Surrogate-model predictions

- cubic Y2O3, W(Y)-Al(Y) pair: surrogate HSE06 pair binding energy (positive = bound) for Al(Y)[0] + W(Y)[+2] ⇌ (Al(Y)–W(Y))[+2] 0.58 eV
- 4H-SiC, K(i)-Be(Si) pair: ML-predicted HSE06 pair binding energy (positive = bound) for Be(Si)[−2] + K(i)[+1] ⇌ (Be(Si)–K(i))[−1] 1.7 eV
- monoclinic HfO2 (space group P2_1/c), Mo(Hf)-Lu(Hf) pair: ML-estimated HSE06 pair binding energy (positive = bound) for Lu(Hf)[−1] + Mo(Hf)[−1] ⇌ (Lu(Hf)–Mo(Hf))[−2] -0.21 eV
- diamond cubic Si (space group Fd-3m), Cu on Si's site next to Pt on Si's site: ML-HSE06 pair binding energy (positive = bound) for neutral pair from neutral constituents 1.68 eV
- GaAs (gallium arsenide), Te(As)-Be(Ga) pair: surrogate HSE06 pair binding energy (positive = bound) for E_F = E_v + E_g/2 0.48 eV
- GaN (gallium nitride), Sn(Ga)-Li(Ga) pair: estimated HSE06 pair binding energy (positive = bound) for Li(Ga)[−1] + Sn(Ga)[+1] ⇌ (Li(Ga)–Sn(Ga))[0] 0.63 eV
- sinoite (Si2N2O), Sn(Si)-B(Si) pair: estimated HSE06 pair binding energy (positive = bound) for B(Si)[0] + Sn(Si)[0] ⇌ (B(Si)–Sn(Si))[0] 0.42 eV
- zinc-blende GaP (space group F-43m), vacancy of P next to interstitial vanadium (V, which isn't a vacancy): ML-HSE06 pair binding energy (positive = bound) for V(P)[−1] + vanadium(i)[0] ⇌ (V(P)–vanadium(i))[−1] 2.29 eV
- zinc-blende SiGe (space group F-43m), H(i)-Au(Si) pair, an ordered alloy: estimated HSE06 pair binding energy (positive = bound) for Au(Si)[−1] + H(i)[+1] ⇌ (Au(Si)–H(i))[0] 0.93 eV
- alpha-quartz SiO2, O(i)-Be(Si) pair: ML-HSE06 pair binding energy (positive = bound) for Be(Si)[−1] + O(i)[0] ⇌ (Be(Si)–O(i))[−1] 2.16 eV
- h-BN (space group P63/mmc), Ge on B's site next to Y on B's site: ML-predicted HSE06 pair binding energy (positive = bound) for Ge(B)[+1] + Y(B)[0] ⇌ (Ge(B)–Y(B))[+1] 0.31 eV
- anatase TiO2 (space group I4_1/amd), N(O)-Ba(Ti) pair: ML-estimated HSE06 pair binding energy (positive = bound) for Ba(Ti)[−2] + N(O)[+5] ⇌ (Ba(Ti)–N(O))[+3] 1.57 eV
- beta-Si3N4 (space group P6_3/m), H(i)-Re(Si) pair: ML-HSE06 pair binding energy (positive = bound) for Re(Si)[+1] + H(i)[−1] ⇌ (Re(Si)–H(i))[0] 2.06 eV
- MgO (magnesium oxide), Cd(Mg)-B(Mg) pair: surrogate HSE06 pair binding energy (positive = bound) for B(Mg)[+1] + Cd(Mg)[+1] ⇌ (B(Mg)–Cd(Mg))[+2] 0.31 eV
- rhombohedral LaAlO3 (space group R-3c), Cd on Al's site next to Sn on La's site: ML-HSE06 pair binding energy (positive = bound) for Cd(Al)[−1] + Sn(La)[+1] ⇌ (Cd(Al)–Sn(La))[0] 0.5 eV
- hexagonal La2O3 (space group P-3m1), Ga on La's site next to S on O's site: surrogate HSE06 pair binding energy (positive = bound) for E_F = E_v + E_g/2 1.24 eV